Compound  Space group  System  Functional  Percentage share of four-phonon interactions in the scattering of heat-conducting phonons
In2SbTe4  P4/nnc  at 300 K  ML-r2SCAN+rVV10  10.1